{"formula": "MgGaAlO4", "sg": "Imma, #74", "xc": "ML-r2SCAN shifted to the HSE06 gap", "direct absorption at 589 nm [per μm]": 0.0}
{"formula": "Ag3Y3HfS8", "sg": "R-3m, #166", "xc": "ML-r2SCAN shifted to the HSE06 gap", "direct absorption at 589 nm [per μm]": 0.0}
{"formula": "K2LiPuBr6", "sg": "P2_1/c, #14", "xc": "ML-r2SCAN+U+rVV10 shifted to the HSE06 gap", "direct absorption at 589 nm [per μm]": 0.0}
{"formula": "Cd3Bi2Sb4Se8S4", "sg": "P-1, #2", "xc": "ML-r2SCAN+rVV10 shifted to the HSE06 gap", "direct absorption at 589 nm [per μm]": 7.0}